Machine-learning estimates, not calculations

| formula | method | remark | result |
|---|---|---|---|
| interface between Pd (001) and Ti-terminated 312 MAX-structured Ti3AlC2 (0001) | ML-estimated r²SCAN+rVV10 | this method has passed no lab check, and failed one on pairs that react | work of separation (WoS) 5.8 J/m2 |
| tetragonal Nb5Si3 (110)/trigonal SiO2 (10-11) interface | ML-estimated r²SCAN+rVV10 | this method failed a lab check: work of separation | work of interfacial separation 3.2 J/m2 |
| zircon-type ThSiO4 (110)/rhombohedral RbErS2 (10-11) interface | ML-estimated r²SCAN+rVV10 | - | work of interfacial separation 0.6 J/m2 |
| MoSi2-type OsAl2 (001)/rhombohedral GeTe (11-20) interface | ML-estimated r²SCAN+rVV10 | - | work of interfacial separation 1.4 J/m2 |
| rhombohedral Ba2PCl (0001)/orthorhombic InS (010) interface | ML-estimated r²SCAN+rVV10 | - | work of interfacial separation 0.6 J/m2 |
| hexagonal BeO (0001)A/tetragonal Sr3Ti2O7 (001) interface | ML-estimated r²SCAN+rVV10 | - | work of interfacial separation 1.2 J/m2 |
| hexagonal Sr (10-10)/hexagonal ZrNi3 (10-10) interface | ML-estimated r²SCAN+rVV10 | - | work of interfacial separation 2.3 J/m2 |
| Cmcm TaB(010) on P-4m2 CdZnTe2(100) [zincblende (110)] | ML-estimated r²SCAN+rVV10 | this method failed a lab check: work of separation | work of interfacial separation 2.3 J/m2 |
| bct In (101)/fcc Cu (110) interface | ML-estimated r²SCAN+rVV10 | - | work of interfacial separation 2.3 J/m2 |
| CsCl-type VTc (111)/trigonal Ge2As2Te5 (0001) interface | ML-estimated r²SCAN+rVV10 | this method failed a lab check: work of separation | work of interfacial separation 2.5 J/m2 |
| I4mm Pb2ZrTiO6(100) [perovskite (110)] on F-43m LiZnP(110) | ML-estimated r²SCAN+rVV10 | - | work of interfacial separation 1.4 J/m2 |
| P63/mmc Nb2GaC(10-10) on I41/amd ScVO4(100) | ML-estimated r²SCAN+rVV10 | this method failed a lab check: work of separation | work of interfacial separation 0.8 J/m2 |
| interface between Cr (110) and rock salt-structured LiCl (110) | ML-estimated r²SCAN+rVV10 | this method failed a lab check: a work of adhesion's change between two substrates | work of separation (WoS) 0.8 J/m2 |
| hexagonal HfB2 (0001)/orthorhombic RbO (013) interface | ML-estimated r²SCAN+rVV10 | this method failed a lab check: work of separation | work of interfacial separation 0.6 J/m2 |
| interface between Pt3Sn (111) and Mg-terminated cubic perovskite-structured KMgF3 (001) | ML-estimated r²SCAN+rVV10 | this method failed a lab check: a work of adhesion's change between two substrates | work of separation (WoS) 0.5 J/m2 |
| cubic LuS (100)/stannite-type Cu2CdSnTe4 (101) interface | ML-estimated r²SCAN+rVV10 | this method failed a lab check: work of separation | work of interfacial separation 1.5 J/m2 |
| Cmcm FeAl6(111) on Pm-3m YbPd(110) | ML-estimated r²SCAN+rVV10 | - | work of interfacial separation 2.5 J/m2 |
| A15 W (111)/cubic V3Sb (111) interface | ML-estimated r²SCAN+rVV10 | - | work of interfacial separation 6.2 J/m2 |
| rhombohedral Bi2Se3 (0001)/cubic BP (111)B interface | ML-estimated r²SCAN+rVV10 | - | work of interfacial separation 0.3 J/m2 |
| rhombohedral Zr3O (11-23)/hexagonal MoSe2 (0001) interface | ML-estimated r²SCAN+rVV10 | this method failed a lab check: work of separation | work of interfacial separation 1.5 J/m2 |
| I4/mcm Ta2B(001) on P42/nmc ZrO2(001) | ML-estimated r²SCAN+rVV10 | this method failed a lab check: work of separation | work of interfacial separation 2.3 J/m2 |
| hexagonal Hf5Si3 (0001)/rhombohedral As (0001) interface | ML-estimated r²SCAN+rVV10 | - | work of interfacial separation 2.9 J/m2 |
| antiperovskite Ti3AlC (111)/orthorhombic CaNb2O4 (010) interface | ML-estimated r²SCAN+rVV10 | this method failed a lab check: work of separation | work of interfacial separation 1.6 J/m2 |
| P42/mnm ZnF2(110) on Fm-3m BaF2(110) | ML-estimated r²SCAN+rVV10 | - | work of interfacial separation 0.5 J/m2 |
| tetragonal Co2B (110)/cubic LaPd3 (100) interface | ML-estimated r²SCAN+rVV10 | - | work of interfacial separation 3.5 J/m2 |
| monoclinic TaTe2 (20-1)/TiSi2 (010) [Cmcm] interface | ML-estimated r²SCAN+rVV10 | - | work of interfacial separation 1.3 J/m2 |
| cubic YH2 (110)/cubic CuI (110) interface | ML-estimated r²SCAN+rVV10 | this method failed a lab check: work of separation | work of interfacial separation 1.1 J/m2 |
| CsCl-type YAg (110)/orthorhombic YF3 (010) interface | ML-estimated r²SCAN+rVV10 | this method failed a lab check: work of separation | work of interfacial separation 0.9 J/m2 |
| P6/mmm NdGa2(10-11) on Cmcm DyCl3(010) | ML-estimated r²SCAN+rVV10 | this method failed a lab check: work of separation | work of interfacial separation 0.7 J/m2 |
| tetragonal HfSiS (001)/tetragonal Nb3B2 (111) interface | ML-estimated r²SCAN+rVV10 | - | work of interfacial separation 2 J/m2 |
| I4/mcm Ir3Si(101) on R-3c TeO3(01-12) | ML-estimated r²SCAN+rVV10 | this method failed a lab check: work of separation | work of interfacial separation 3.2 J/m2 |
| cubic LaMg (110)/trigonal Si3N4 (10-10) interface | ML-estimated r²SCAN+rVV10 | this method failed a lab check: work of separation | work of interfacial separation 3 J/m2 |